Properties predicted by machine learning for known or invented materials.

Calculations on Si3Ge3Te5Se5S2 (space group P1) with ML-r2SCAN (remark: without LO-TO splitting) yield a highest phonon wavenumber at q = 0 (without LO–TO splitting) of 498 cm-1.
Calculations on K2LaF5 (space group Pnma) with ML-r2SCAN (remark: without LO-TO splitting) yield a highest phonon wavenumber at q = 0 (without LO–TO splitting) of 410 cm-1.